Estimated by a model fitted to DFT

P63/mmc Re(0001) on Fddd TiGe2(010) / ML-estimated r2SCAN+rVV10 / work of separation 3.6 J/m²
ScPd$_3$(110)/TaC(100) interface / ML-estimated r2SCAN+rVV10 / work of separation 2.6 J/m²
Ga(100)/TiW(100) [bcc (100)] interface / ML-estimated r2SCAN+rVV10 / work of separation 3.4 J/m²
InGaN$_2$(100) [wurtzite (11-20)]/cubic LaAlO$_3$(110) interface / ML-estimated r2SCAN+rVV10 / work of separation 2 J/m²
WC(11$\bar{2}$0)/Ba$_5$Nb$_4$O$_{15}$(0001) interface / ML-estimated r2SCAN+rVV10 (remark: this method failed a lab check: work of separation) / work of separation 2 J/m²
wurtzite-structured ZnO(11$\bar{2}$0)–Au(001) interface / ML-estimated r2SCAN+rVV10 (remark: this method failed a lab check: a work of adhesion's change between two substrates) / work of separation 1.1 J/m²
FeRh(100)/δ-NbN(100) interface / ML-estimated r2SCAN+rVV10 / work of separation 3.7 J/m²
SiTe$_2$(0001)/Na$_2$S(110) interface / ML-estimated r2SCAN+rVV10 (remark: this method failed a lab check: work of separation) / work of separation 0.3 J/m²
film of rhombohedral IrF3 (0001) on orthorhombic Ag2BaSnSe4 (010) / ML-estimated r2SCAN+rVV10 / work of separation 1 J/m²
ZnSiAs$_2$(100)/Ge(100) interface / ML-estimated r2SCAN+rVV10 / work of separation 1.3 J/m²
NiSi(011)/MgAu(100) interface / ML-estimated r2SCAN+rVV10 / work of separation 2.5 J/m²
NbO(100)/MgSiAs$_2$(101) interface / ML-estimated r2SCAN+rVV10 (remark: this method failed a lab check: work of separation) / work of separation 2.4 J/m²
PdTe(10$\bar{1}$0)/AgAlO$_2$(10$\bar{1}$0) interface / ML-estimated r2SCAN+rVV10 (remark: this method failed a lab check: work of separation) / work of separation 0.5 J/m²
PdSb$_2$(110)/Ca$_3$SnO(110) interface / ML-estimated r2SCAN+rVV10 (remark: this method failed a lab check: work of separation) / work of separation 1.7 J/m²
film of rhombohedral BaGeF6 (11-20) on monoclinic PrCuS2 (001) / ML-estimated r2SCAN+rVV10 / work of separation 0.4 J/m²
YSb(100)/LiO(10$\bar{1}$2) interface / ML-estimated r2SCAN+rVV10 (remark: this method failed a lab check: work of separation) / work of separation 1.8 J/m²
tetragonal ZrO$_2$(100)/NdAlO$_3$(10$\bar{1}$4) interface / ML-estimated r2SCAN+rVV10 / work of separation 2.1 J/m²
LaCd(110)/MnIr(110) interface / ML-estimated r2SCAN+rVV10 / work of separation 3.1 J/m²
Sc$_2$C(0001)/Gd$_2$BiO$_2$(001) interface / ML-estimated r2SCAN+rVV10 / work of separation 2.8 J/m²
Pm-3m ScAl3(110) on Pnma Sb2Se3(101) / ML-estimated r2SCAN+rVV10 (remark: this method failed a lab check: work of separation) / work of separation 1.7 J/m²
BaAg$_2$(011)/CsAgO(101) interface / ML-estimated r2SCAN+rVV10 (remark: this method failed a lab check: work of separation) / work of separation 0.7 J/m²
FeAl$_6$(100)/LaMg$_2$(110) interface / ML-estimated r2SCAN+rVV10 / work of separation 2.4 J/m²
ThRh$_3$(100)/RuO$_2$(100) interface / ML-estimated r2SCAN+rVV10 / work of separation 3.3 J/m²
ScSb(100)/CuInO$_2$(11$\bar{2}$0) interface / ML-estimated r2SCAN+rVV10 (remark: this method failed a lab check: work of separation) / work of separation 1.4 J/m²